Surrogate-model predictions

According to estimated HSE06, a Ga_Si substitution paired with Hf substituting for Si in beta-Si3N4 in P63/m has a complex binding energy, Ga_Si(-1) + Hf_Si(0) → Ga_Si–Hf_Si(-1) of -0.03 eV.

At the surrogate HSE06 level, the Ba_Si-F_i pair in 4H-SiC (remark: shallow levels aren't counted) shows a transition level below conduction band (+2/+1) of 2.94 eV.

According to ML-estimated r2SCAN, the S_As-V_As pair carrying total charge 0 in AlAs (zinc-blende) has a migration barrier of 2.54 eV.

At the ML-predicted HSE06 level, a complex of the N-on-O substitution and Sc occupying one Hf site at nearest-neighbour separation in HfO2 in Pca21 shows a binding energy at E_F = the conduction band's bottom of -0.37 eV.

At the surrogate HSE06 level, the Cr_i-Mn_i pair in α-Al2O3 shows a binding energy with pair and constituents neutral of 1.15 eV.

At the ML-r2SCAN level, S migration by the interstitial mechanism in AlN in P63mc (wurtzite, charge +2) shows an energy barrier for diffusion (excluding formation) of 1.54 eV.

According to ML-estimated HSE06, an extra, interstitial C atom beside In at a Ti site in rutile (TiO2) (remark: shallow levels aren't counted) has a E(+1/0) − E_VBM of 2.36 eV.

According to ML-estimated HSE06, the first-neighbour pair formed by Si occupying one O site and substitutional Hf on the Ga site in InGaZnO4 in P2/m (an ordered alloy) (remark: shallow levels aren't counted) has a transition level above valence band (+1/0) of 2.18 eV.